Rough figures, taken from calculations and perturbed at random

At the approximate HSE06 level, F on C's site next to interstitial F in 4H-SiC shows a ε(+1/0) referenced to the valence band edge of 2.81 eV.

At the approximate HSE06 level, substitutional Bi on the Si site paired with substitutional Sb on the Si site at nearest-neighbour distance in diamond cubic Si shows a transition level above valence band (+1/0) of 0.43 eV.

According to approximate HSE06, one Sc atom in place of a host Hf atom in the first coordination shell of Ca at a site normally held by Hf in monoclinic HfO2 in P21/c (remark: the host may rearrange around Ca_Hf–Sc_Hf(0); the host may rearrange around Ca_Hf–Sc_Hf(-1)) has a transition level above valence band (0/-1) of 0.7 eV.

According to approximate HSE06, B on Si's site next to C on O's site in α-quartz SiO2 has a location of ε(0/-1) above the valence band edge of 5.26 eV.

According to approximate HSE06, substitutional Si on the Al site with a vacant O site as its nearest neighbour in α-Al2O3 in R-3c (remark: Si_Al–v_O can rearrange into a lower defect) has a +1/-1 ionization level above the VBM of 6.52 eV.

At the approximate HSE06 level, a complex of chlorine on the oxygen site and an extra, interstitial oxygen atom in monoclinic ZrO2 (remark: Cl_O–O_i(+3) has rearranged away from the named sites) shows a +3/+1 thermodynamic level (from VBM) of 0.84 eV.